Estimates for ideal, clean interfaces

trigonal MgCl2 (0001) on top of rhombohedral BaSnF6 (10-10) by ML-predicted r²SCAN+rVV10 → work of separation 0.16 J/m^2
HfSi(210)–Os(0001) interface by ML-predicted r²SCAN+rVV10 (remark: this method has passed no lab check, and failed one on pairs that react) → work of separation 4.63 J/m^2